Formula; Space group; Functional; Result
HfSn11O24; P1; ML-r2SCAN meta-GGA; hole effective mass mh* 3.6 m_0
AgBr19Hg4K2V2; No. 2; ML-r2SCAN+rVV10; hole effective mass mh* 4.6 m_0
F4O2Zn2; No. 12; ML-r2SCAN+rVV10; hole effective mass mh* 10.7 m_0
NaLiBe2F6; C2/c; ML-r2SCAN meta-GGA; hole effective mass mh* 13.3 m_0
strontium aluminate; No. 14; ML-r2SCAN meta-GGA; hole effective mass mh* 10.9 m_0
Cd2SSe; No. 122; ML-r2SCAN meta-GGA; hole effective mass mh* 0.87 m_0
C16H16BClPdO3; No. 2; ML-r2SCAN+rVV10; hole effective mass mh* 13.4 m_0
Mg2SnSe4; I-4; ML-HSE06 with spin-orbit coupling where it matters, averaged at 300 K, over all directions; direction-averaged hole mass from HSE06 1.17 m_0
Cs2Na3ScO4; Ibam; ML-r2SCAN+U; hole effective mass mh* 5.6 m_0
CaMo3O6; No. 8; ML-r2SCAN meta-GGA; hole effective mass mh* 4.6 m_0
O6Ru2Sr; No. 162; ML-r2SCAN meta-GGA; hole effective mass mh* 3.16 m_0
CoCs2MgP2; No. 72; ML-r2SCAN+rVV10; hole effective mass mh* 1.70 m_0
Cl9Li2O2Pr4; No. 11; ML-r2SCAN meta-GGA; hole effective mass mh* 9.6 m_0
CaLaMnO6Ta; No. 4; ML-r2SCAN meta-GGA; hole effective mass mh* 9.9 m_0
MgPdF6; Fm-3m; ML-r2SCAN meta-GGA; hole effective mass mh* 3.9 m_0
C6H16N6O10Zn; No. 15; ML-r2SCAN+rVV10; hole effective mass mh* 12.2 m_0